Machine-learning estimates, not calculations

{"compound": "interface between Al(001) and Si-terminated V3Si(111)", "method": "ML-r2SCAN+rVV10", "remark": "this method has passed no lab check, and failed one on pairs that react", "work of separation [J/m^2]": 3.15}
{"compound": "TaNi2(110) [I4/mmm]/TiTe2(0001) [P-3m1] junction", "method": "ML-r2SCAN+rVV10", "work of separation [J/m^2]": 1.61}
{"compound": "Pmmn RuB2(100) on Fm-3m Pd(110)", "method": "ML-r2SCAN+rVV10", "work of separation [J/m^2]": 4.33}
{"compound": "BaMoO3(111) [Pm-3m]/TlBr(110) [Pm-3m] junction", "method": "ML-r2SCAN+rVV10", "remark": "this method failed a lab check: work of separation", "work of separation [J/m^2]": 1.17}
{"compound": "Pm-3n Nb3Te(110) on P63mc MgTe(11-20)", "method": "ML-r2SCAN+rVV10", "remark": "this method failed a lab check: work of separation", "work of separation [J/m^2]": 1.78}
{"compound": "Co2FeGa(111) [Fm-3m]/YSi2(001) [I41/amd] junction", "method": "ML-r2SCAN+rVV10", "work of separation [J/m^2]": 4.65}
{"compound": "Mg4Nb2O9(0001) [P-3c1]/Na3P(0001) [P63/mmc] junction", "method": "ML-r2SCAN+rVV10", "work of separation [J/m^2]": 1.87}
{"compound": "MgI2(0001) [P-3m1]/CsF(100) [Fm-3m] junction", "method": "ML-r2SCAN+rVV10", "work of separation [J/m^2]": 0.15}